Surrogate-model predictions

wurtzite AlN (space group P63mc), Na_Al-O_N complex; ML-estimated HSE06 (remark: shallow levels aren't counted); ε(0/-1) − E_V: 1.19 eV
α-quartz SiO2, substitutional Zn on the Si site immediately neighbouring the Y_Si substitutional defect; ML-estimated HSE06 (remark: shallow levels aren't counted); thermodynamic charge transition level (0/-1) from the valence band: 2.37 eV
A-type La2O3, single Cl atom replacing O as a nearest neighbour of a single H interstitial; ML-predicted HSE06 (remark: shallow levels aren't counted); 0/-1 ionization level above the VBM: 5.05 eV